Rough figures, taken from calculations and perturbed at random

{"compound": "o-HfO2", "space_group": "Pca21", "system": "Ta on the Hf sublattice in the first coordination shell of Al occupying one Hf site", "method": "approximate HSE06", "remark": "some electrons of Al_Hf–Ta_Hf(-5) may be the host's own; Al_Hf–Ta_Hf(-5) may not be converged; some electrons of Ta_Hf(-4) may be the host's own", "stabilization energy of the pair in Al_Hf(-1) + Ta_Hf(-4) → Al_Hf–Ta_Hf(-5) [eV]": -0.65}
{"compound": "zinc-blende SiC", "system": "N_C substitutional defect and a single Si vacancy on neighbouring sites", "method": "approximate HSE06", "remark": "v_Si can rearrange into a lower defect", "defect-pair binding energy for N_C(+1) + v_Si(-1) + e⁻ → N_C–v_Si(-1) [eV]": 2.5}